Machine-learning estimates, not calculations

zinc oxide (ZnO), Te–vacancy pair moving on the O sublattice, charge state 0; ML-predicted r²SCAN; migration barrier: 2.87 eV
boron nitride (BN) (F-43m, No. 216), migration of the Ba interstitial, zinc-blende, charge state +2; surrogate HSE06; migration barrier: 2.41 eV
Al2O3 (C2/m), N migration by the interstitial mechanism, θ-phase, charge +3; ML-predicted r²SCAN; migration barrier: 1.18 eV
GeO2 (P42/mnm), Pt migration by the interstitial mechanism, rutile, charge 0; ML-estimated HSE06; migration barrier: 0.69 eV
lanthanum oxide (La2O3) (P-3m1, No. 164), As–vacancy pair moving on the O sublattice, hexagonal, charge state +1; estimated r²SCAN; migration barrier: 1.73 eV
cuprous oxide (Cu2O) (Pn-3m, No. 224), migration of the W interstitial, cuprite, charge state +4; surrogate r²SCAN; migration barrier: 1.2 eV
hafnium silicate (HfSiO4) (I41/amd, No. 141), migration of the W interstitial, zircon-type, charge state +4; ML-estimated r²SCAN; migration barrier: 1.2 eV
Rh (Fm-3m), He migration by the interstitial mechanism, fcc; ML-r²SCAN; migration barrier: 0.32 eV
hafnium oxide (HfO2) (P21/c, No. 14), Mn–vacancy pair moving on the Hf sublattice, monoclinic, charge state -1; surrogate r²SCAN; migration barrier: 2.96 eV
gallium antimonide (GaSb), migration of the Pd interstitial, charge state +2; ML-estimated r²SCAN; migration barrier: 0.54 eV
scandium oxide (Sc2O3) (Ia-3, No. 206), migration of the S interstitial, bixbyite, charge state -2; ML-estimated r²SCAN; migration barrier: 1.83 eV
titanium dioxide (TiO2) (I41/amd, No. 141), migration of the vanadium interstitial, anatase, charge state +3; estimated HSE06; migration barrier: 1.2 eV